Within ML-r²SCAN with spin–orbit coupling, Rb4HCl2F [P2/m] is found to have a valence-band spin-splitting coefficient α of 0.0000 eV Å.